Source of all values: a machine-learned model estimating the named method's output, not calculations or measurements. Some random noise has been added.

For an extra Li atom between lattice sites and one W atom in an interstitial position on neighbouring sites in Y2O3 (remark: all defects neutral), estimated HSE06 gives the binding energy as 0.35 eV.
For a complex of substitutional Ta on the Zn site and P substituting for S at nearest-neighbour separation in zinc-blende ZnS, we find the estimated HSE06 binding energy (separated minus paired, all defects neutral) to be 3.6 eV.
We report the estimated HSE06 capture energy (drop in energy on adding one neutral interstitial to the neutral cluster) for silicon containing one Pd atom in an interstitial position attached to the InV complex as 2.9 eV.
Estimated r2SCAN segregation energy (best interface site versus semiconductor bulk, negative values favour pile-up) for an extra Li atom between lattice sites located at the Si(001)/EuSi2 boundary (remark: an idealized interface): -1.3 eV.
The estimated r2SCAN value of the relaxed interfacial work of separation for TiAl(101) on olivine-type BeAl2O4(101) with a sheet density of 3.5e14 Cl atoms per cm² trapped beneath the film (remark: not checked against measurements) is about 0.29 J/m2.
System: the F interstitial in the interfacial region of ZrCr2/Si(001) (remark: an idealized interface); functional: estimated r2SCAN; minimum segregation energy (interface minus semiconductor interior, at the most favourable site): -1.8 eV.
The estimated r2SCAN value of the dopant segregation energy (best interface site relative to the semiconductor interior, negative if the interface is preferred) for the BaSi/Ge(111) interface with one Ta atom in an interstitial position (remark: an idealized interface) is about -3.1 eV.
